ML-r²SCAN gives ordered Hf0.5Ti0.5B2 (space group P6/mmm, no. 191) a smallest principal plasma frequency of 4.09 eV.
ML-r²SCAN predicts that Ir8Ni3Br9 (space group Cmcm, no. 63) has a smallest principal plasma frequency of 0.35 eV.
ML-r²SCAN gives NiSrBaSi3 (space group Fmmm, no. 69) a smallest principal plasma frequency of 1.53 eV.
ML-r²SCAN gives Sn2AgCuSe3S (space group P4mm, no. 99) a smallest principal plasma frequency of 1.10 eV.
ML-r²SCAN predicts that Mo3Co2V3NbHo3 (space group P4/mmm, no. 123) has a smallest principal plasma frequency of 2.08 eV.
ML-r²SCAN predicts that Ta4La8Ca10B4N (space group Fdd2, no. 43) has a smallest principal plasma frequency of 1.08 eV.
ML-r²SCAN predicts that IrCo2Zr2 (space group Immm, no. 71) has a smallest principal plasma frequency of 2.59 eV.
ML-r²SCAN gives Au3Sr (space group Pmmm, no. 47) a smallest principal plasma frequency of 4.02 eV.
ML-r2SCAN+rVV10 predicts that NiY5Te8P (space group P3, no. 143) has a smallest principal plasma frequency of 0.50 eV.
ML-r²SCAN predicts that Au6Cr20Zn18Hf3Ba (space group Pmmm, no. 47) has a smallest principal plasma frequency of 1.13 eV.
ML-r²SCAN predicts that Pt2FeMg (space group R32, no. 155) has a smallest principal plasma frequency of 3.82 eV.
ML-r²SCAN gives EuNi6Se8 (space group C2) a smallest principal plasma frequency of 0.90 eV.